# Neural-network predictions for possibly hypothetical materials (not simulated directly)

Q: What does ML-DFT (r2SCAN) give for the (10-11) surface plane of rhombohedral Co4Si3 (space group R-3, rhombohedral)?
A: The surface formation energy is 1.98 J m⁻².